## CsRbZn2As2 [P-3m1], (0001) surface
ML-r2SCAN+rVV10 results
ionization potential (IP): 1.21 eV

## GaBiTeO₆ [P312]
ML-r²SCAN results
high-frequency dielectric constant ε∞: 4.66

## La₀.₅Bi₀.₅LuO₃/KNb₀.₇₅Sb₀.₂₅O₃ interface, pseudomorphic on NdScO₃(001)
an ML model of a dielectric-dependent hybrid + SOC results
remark: this method failed a lab check
Ec(second layer) - Ec(first layer): -1.92 eV

## TiIr₃/ZnO (101̄0)
ML-r2SCAN with HSE06 band edges results
remark: this method failed a lab check
φBn: -0.13 eV